{"compound": "tetragonal Ba2 Ge3 In4 Sn1", "space_group": "P-4m2", "method": "ML-r²SCAN", "volumetric mass density [g/cc]": 6.31}
{"compound": "P63/mmc Ti (0001)/P-62m Pt2Ge (10-10) interface", "method": "ML-r2SCAN+rVV10", "Φ(film) − Φ(substrate) [eV]": -0.43}
{"compound": "orthorhombic Ba1 Bi1 Li1 Sr1", "space_group": "Fdd2", "method": "ML-r2SCAN+rVV10 and r2SCAN", "highest electromechanical coupling k² in the thickness-shear mode [%]": 1.2}
{"compound": "cubic Nd1 Ni1 Sb1", "space_group": "F-43m", "method": "ML-r²SCAN", "total integrated IR intensity [km/mol]": 330}